Output of a DFT surrogate for real and hypothetical materials

| crystal | space group | theory | remark | maximum zone-center phonon frequency (no LO-TO splitting) [cm⁻¹] |
|---|---|---|---|---|
| SrThS3 | Pnma | ML-r2SCAN | without LO-TO splitting | 341 |
| La16Mo7SO48 | #2 | ML-r2SCAN | without LO-TO splitting | 950 |
| PdO2 | P-3m1 | ML-r²SCAN+rVV10 | without LO-TO splitting | 595 |
| Na4Sr3Ti3Cl16 | P63mc | ML-r²SCAN+rVV10 | without LO-TO splitting | 323 |
| vanadium tungsten selenide VW2Se4 | #12 | ML-r²SCAN+U | without LO-TO splitting | 277 |
| Cs2B12H12 | C2 | ML-r2SCAN | without LO-TO splitting | 2698 |
| CH3O4PZn | #148 | ML-r2SCAN | without LO-TO splitting | 3326 |
| Na5P3O10 | #15 | ML-r2SCAN | without LO-TO splitting | 1220 |
| Mg2ZnN2 | I4/mmm | ML-r2SCAN | without LO-TO splitting | 734 |
| ordered Ba0.75Sr2.25Ni2O7 | #36 | ML-r²SCAN+U | without LO-TO splitting | 720 |
| DySF | #129 | ML-r2SCAN | without LO-TO splitting | 377 |
| LiAsSe2 | #227 | ML-r2SCAN | without LO-TO splitting | 254 |
| RbCuU2V2O12 | #14 | ML-r²SCAN0 | without LO-TO splitting | 1018 |
| Zn6YFe(BO3)6 | R-3 | ML-r²SCAN+U | without LO-TO splitting | 1327 |
| SrAl2Se4 | Cccm | ML-r²SCAN+rVV10 | without LO-TO splitting | 440 |
| thallium yttrium cadmium telluride TlYCdTe3 | #35 | ML-r²SCAN+rVV10 | without LO-TO splitting | 172 |
| Ba6GeBi3F7 | #5 | ML-r²SCAN+rVV10 | without LO-TO splitting | 296 |
| cesium iron tantalum oxide CsFe2TaO6 | #148 | ML-PBE0 | without LO-TO splitting | 807 |
| strontium bismuth oxide Sr3BiO5 | #11 | ML-r²SCAN0 | without LO-TO splitting | 583 |
| ordered Ga0.2Al0.8Sb | #82 | ML-r2SCAN | without LO-TO splitting | 324 |
| MoIr intermetallic | #51 | ML-r2SCAN | without LO-TO splitting | 220 |
| Cs3Ag3Sb2 | R-3m | ML-r²SCAN+rVV10 | without LO-TO splitting | 200 |
| YAlN2 | Pna21 | ML-r2SCAN | without LO-TO splitting | 759 |
| CsAlSeS | #9 | ML-r²SCANh | without LO-TO splitting | 486 |